Calculated results with some random noise added

When a substitutional Se impurity at the S site next to a substitutional Ti impurity at the Mo site in 2H-moly disulfide [P6₃/mmc] is calculated with approximate HSE, the (-/2-) level relative to the valence band maximum is 0.62 eV. When a substitutional Al impurity at the Hf site next to a substitutional Ta impurity at the Hf site in polar orthorhombic hafnium(IV) oxide [Pca2₁] is calculated with approximate HSE, the (-/2-) level relative to the valence band maximum is 5.27 eV. We ran approximate HSE on C on O's site next to Ca on Zr's site in monoclinic ZrO2 [P21/c] (remark: the host may rearrange around C_O–Ca_Zr(+2); the host may rearrange around C_O–Ca_Zr(+1)) and found that its (2+/+) level relative to the valence band maximum is 3.59 eV. When a substitutional In impurity at the Sn site next to a substitutional Zn impurity at the Sn site in tetragonal rutile tin(IV) oxide is calculated with approximate HSE, the (2-/3-) level relative to the valence band maximum is 2.01 eV.